Machine-learning estimates, not calculations

1. GaN in P63mc, W migration by the interstitial mechanism, wurtzite, charge +6: ML-estimated HSE06 migration barrier 2.2 eV
2. SiC in P63mc, W migration by the vacancy mechanism, 4H, on Si's site, paired with a vacancy of Si, charge +3: ML-predicted r2SCAN migration barrier 4.99 eV
3. Si$_{2}$N$_{2}$O (disilicon dinitride oxide) in Cmc2$_{1}$, Ga$_{\mathrm{i}}$ migration, orthorhombic, singly negative: ML-predicted HSE06 migration barrier 0.69 eV
4. Ga$_{2}$O$_{3}$ (gallium sesquioxide) in C2/m, Cr$_{\mathrm{i}}$ migration, β-phase, net charge +4: ML-r2SCAN migration barrier 1.22 eV
5. ZnS (zinc monosulfide) in F$\bar{4}$3m, diffusion of S-site F via S vacancies, zinc-blende, singly positive: estimated r2SCAN migration barrier 2.43 eV
6. AlAs (aluminium arsenide) in F$\bar{4}$3m, P$_{\mathrm{i}}$ migration, zinc-blende, triply positive: ML-estimated r2SCAN migration barrier 1.31 eV
7. C (carbon) in Fd$\bar{3}$m, diffusion of C-site I via C vacancies, diamond-cubic, singly positive: surrogate r2SCAN migration barrier 10.59 eV
8. ZnSe in F-43m, Br migration by the interstitial mechanism, zinc-blende, charge -1: estimated r2SCAN migration barrier 0.97 eV